Estimated by a model fitted to DFT

surrogate r²SCAN+rVV10 predicts that P4/mbm V3B2 (201) deposited on P6_3/mmc PdTe (10-10) has a work of separation W_sep of 2.73 J/m².

surrogate r²SCAN+rVV10 gives P6_3/mmc Mg (10-11) deposited on P6/mmm TiB2 (0001) a work of separation W_sep of 3.33 J/m².

surrogate r²SCAN+rVV10 gives Pm-3m CoAl(100) on P42/n Zr3Ge(100) a work of separation W_sep of 5.2 J/m².

surrogate r²SCAN+rVV10 gives F-43m ZnTe (110) deposited on Fd-3m La2Zr2O7 (110) a work of separation W_sep of 0.48 J/m².

surrogate r²SCAN+rVV10 predicts that P6_3/mmc Ti (0001) deposited on P4/mmm PdHg (101) has a work of separation W_sep of 3.73 J/m².

surrogate r²SCAN+rVV10 gives Cmcm CaAg(111) on P-6m2 NbN(10-12) a work of separation W_sep of 3.09 J/m².

surrogate r²SCAN+rVV10 gives Fd-3m HfMo2 (110) deposited on R-3m SrCN2 (01-12) (remark: this method failed a lab check: work of separation) a work of separation W_sep of 1.44 J/m².

surrogate r²SCAN+rVV10 predicts that I4_1md TaAs (103) deposited on Cmcm BaPd (111) has a work of separation W_sep of 1.57 J/m².